Estimated by a model fitted to DFT

Task: estimate the ML-predicted HSE06 result for the Ca_Ga-O_P pair in zinc-blende GaP (F-43m).
Answer: binding energy for Ca_Ga(-1) + O_P(+1) → Ca_Ga–O_P(0) 1.64 eV

Q: What does ML-predicted DFT-HSE06 give for a vanadium interstitial next to a Be interstitial in diamond-cubic Ge (Fd-3m)?
A: The E_b (neutral pair from neutral constituents, positive means attraction) is 1.11 eV.

Task: estimate the ML-r2SCAN result for nickel migration by the vacancy mechanism in MgO (Fm-3m) (rock-salt, on Mg's site, paired with a vacancy of Mg, charge 0).
Answer: migration barrier 2.53 eV

Task: estimate the surrogate HSE06 result for substitutional Ga on the Al site immediately neighbouring the N_O substitutional defect in α-Al2O3 (remark: shallow levels aren't counted).
Answer: +3/+1 level, VBM-referenced 1.05 eV

Task: estimate the ML-predicted HSE06 result for the Ga_Si-H_i complex in sinoite (Si2N2O).
Answer: binding energy of the neutral pair 4.9 eV

Q: What does surrogate HSE06 give for a vacant oxygen site beside tungsten on the scandium site in bixbyite Sc2O3?
A: The energy lowering upon pairing, W_Sc(-1) + v_O(0) → W_Sc–v_O(-1) is 1.51 eV.

Q: What does ML-HSE06 give for a complex of an extra N atom between lattice sites and Sn on the Si sublattice at nearest-neighbour separation in quartz (SiO2) (P3221)?
A: The binding energy of the complex formed via Sn_Si(0) + N_i(+2) → Sn_Si–N_i(+2) is 0.42 eV.

Task: estimate the estimated HSE06 result for one Cl atom in place of a host O atom and Na occupying one In site on neighbouring sites in bixbyite In2O3.
Answer: binding energy with pair and constituents neutral 2.87 eV

Task: estimate the estimated HSE06 result for a complex of an Ag_Sn substitution and substitutional Nb on the Sn sublattice in cassiterite (SnO2).
Answer: binding energy (Fermi level at the valence band's top) 0.09 eV

Task: estimate the ML-HSE06 result for the Se_Si-H_i complex in 4H-SiC (P63mc) (remark: shallow levels aren't counted).
Answer: CBM-referenced depth of ε(+1/0) 0.6 eV

Task: estimate the surrogate HSE06 result for Na replacing a Cu atom paired with a P atom occupying an O site in Cu2O (Pn-3m) (remark: shallow levels aren't counted).
Answer: 0/-1 level relative to the VBM 0.94 eV

Task: estimate the ML-predicted HSE06 result for I at an O site paired with an O_i interstitial in bixbyite Y2O3.
Answer: binding energy in the neutral charge state 3.77 eV